These calculated values have been blurred a little, so none is exact.

In the case of Cu(i) diffusion in garnet Y3Al5O12 (+2 charge state, unpaired electrons: 1), the migration barrier (along [1 -1 -1]) from approximate DFT (r2SCAN) is about 0.22 eV.
The approximate hybrid DFT (HSE06) result for the migration barrier (within the (0 0 1) plane) of Sb(i) diffusion in hexagonal boron nitride (+1 charge state, unpaired electrons: 2) is about 0.09 eV.
The migration barrier (within the (0 0 1) plane) that approximate DFT (r2SCAN) assigns to Au(i) diffusion in wurtzite beryllium monoxide (-1 charge state) (remark: In r2SCAN a form with the displaced host atom further from the guest, or the host further rearranged, lies up to 0.3 eV below the lowest compact form) is about 1.31 eV.
In this work, the migration barrier (within the (0 0 1) plane) for the fluorine–vacancy pair moving on the oxygen sublattice in hexagonal lanthanum(III) oxide (+1 charge state) (remark: At the highest saddle the closed shell isn't the lowest electronic state; In r2SCAN a state with 2 unpaired electrons is lower at the lowest form or the saddle, and no path was calculated in it) at the approximate hybrid DFT (HSE06) level is about 1.9 eV.
Approximate hybrid DFT (HSE06) migration barrier (within the (0 0 1) plane) for the oxygen–vacancy pair moving on the sulfur sublattice in bulk 2H-molybdenum(IV) sulfide (neutral) (remark: At the highest saddle the closed shell isn't the lowest electronic state; If the spin changes on the way, to 2 unpaired electrons, the barrier in r2SCAN could be as low as 2.74 eV; If the spin changes on the way, to 2 unpaired electrons, the barrier in HSE06 could be as low as 2.54 eV): about 2.96 eV.
Within approximate hybrid DFT (HSE06), the migration barrier (along [0 1 0]) for F(i) diffusion in θ-aluminium oxide (-1 charge state) comes to about 0.44 eV.
For the migration barrier (in all three dimensions) for the sulfur–vacancy pair moving on the oxygen sublattice in rutile germanium oxide (neutral), the approximate hybrid DFT (HSE06) value is 3.24 eV.
With approximate hybrid DFT (HSE06), the migration barrier (along [1 2 -1]) for Mn(i) diffusion in rhombohedral lanthanum aluminum oxide (neutral, unpaired electrons: 1) is 1.86 eV.
Next is Si migration by the vacancy mechanism in AlAs (F-43m, zinc-blende, on Al's site, paired with a vacancy of Al, charge -2), where approximate DFT (r2SCAN) puts the migration barrier (in all three dimensions) at about 2.58 eV.
The migration barrier (within the (1 0 0) plane) for S migration by the interstitial mechanism in ZrO2 (P21/c, monoclinic, charge +2), according to approximate hybrid DFT (HSE06), is 2.54 eV.
In approximate hybrid DFT (HSE06), the migration barrier (within the (0 0 1) plane) associated with S(i) diffusion in aluminium nitride (-2 charge state) (remark: r2SCAN's barrier changed by +0.35 eV from the smaller supercell to the larger, so it may not be converged in the cell's size) is 0.18 eV.
